Estimated by a model fitted to DFT

## HgI2(001) (P42/nmc)/CaO(100) (Fm-3m)
ML-estimated r²SCAN+rVV10 results
W_sep: 0.28 J/m2

## SnWO4(010) (Pnna)/BiGaO3(001) (Pcca)
ML-estimated r²SCAN+rVV10 results
W_sep: 0.62 J/m2

## NdZn(110) (Pm-3m)/Cu(100) (Fm-3m)
ML-estimated r²SCAN+rVV10 results
W_sep: 2.63 J/m2

## La2O2Te(103) (I4/mmm)/Na2PtO2(001) (Immm)
ML-estimated r²SCAN+rVV10 results
W_sep: 1.01 J/m2

## Li2CO3(001) covered by Cu(001)
ML-estimated r²SCAN+rVV10 results
remark: this method failed a lab check: a work of adhesion's change between two substrates
W_sep: 0.48 J/m2

## Cr(110) (Im-3m)/NbB(010) (Cmcm)
ML-estimated r²SCAN+rVV10 results
W_sep: 3.93 J/m2

## YSi(111) (Cmcm)/Nd2O2S(0001) (P-3m1)
ML-estimated r²SCAN+rVV10 results
remark: this method failed a lab check: work of separation
W_sep: 1.12 J/m2

## I41/a SrMoO4(101) on I4/mmm Ca4As2O(101)
ML-estimated r²SCAN+rVV10 results
W_sep: 0.8 J/m2